| Compound | Space group | Theory | Remark | Result |
|---|---|---|---|---|
| Sc2Tm3C4 | R-3m | ML-DFT (r2SCAN) | 4f levels left out | predicted band gap 0.0 eV |
| CrGaO3 | Pm, #6 | ML-r2SCAN+U | - | shear modulus G 88 GPa |